Q: What does ML-r2SCAN meta-GGA give for MnGa2Se3S in P1?
A: The CBM effective mass is 0.80 m_e.

Q: What does ML-HSE06 hybrid DFT give for antisite N on the Ta sublattice in orthorhombic GeTaN₃ in Pnma (remark: further charges may be stable)?
A: The (+/0) charge transition level above the VBM is 0.90 eV.

Task: estimate the ML-r2SCAN meta-GGA result for amorphous Co–Pd–Fe–P alloy (56 at.% Co, 22 at.% Pd, 7 at.% Fe and 15 at.% P) (remark: a learned potential made the glass; the modulus is about 15% above a fully relaxed glass's).
Answer: Young's modulus of elasticity 126 GPa

Q: What does ML-HSE06 hybrid DFT give for O on Se's site in RhSbSe in P213 (remark: further charges may be stable)?
A: The (+/0) charge transition level above the VBM is 0.01 eV.

Q: What does ML-r2SCAN meta-GGA give for the (11-20) surface of MgAlO2 in P63cm (from the bulk band edges)?
A: The IP is 3.56 eV.

Q: What does ML-r²SCAN+D3 give for GeSiS glass (atomic ratio Ge:Si:S = 9:24:67) (remark: a learned potential made the glass)?
A: The predicted band gap excluding tail states is 2.74 eV.

Q: What does ML-HSE06 hybrid DFT give for tetragonal potassium lanthanum fluoride (KLaF₉) in I4/m?
A: The predicted VBM–CBM gap is 3.00 eV.

Q: What does an ML model of a dielectric-dependent hybrid + spin-orbit coupling give for the AgNbO₃/PbTiO₃ interface, coherently strained to (001)-oriented K₀.₅Na₀.₅NbO₃ (remark: this method failed a lab check)?
A: The ΔEc (second layer relative to the first layer) is 0.48 eV.